Estimates, from a fitted model

Columns: ML-estimated volume per atom [Å³]; ML-estimated shear modulus [GPa]; ML-estimated bulk modulus [GPa]
MnH6B6S2N4: 11.45 18 28
Ca4Y2Ta2Sb2Se15: 25.2 25 49
AlMnCCl4O: 24.9 7.6 15
Ba2NbN3: 19.92 33 68
CePCo0.15Ni0.85S: 18.19 49 90
Y3Cu9(SH)19Cl8: 16.48 13 31
H2RuTe4C3Cl2: 22.6 8 14
MnNi2C2N5: 10.28 54 100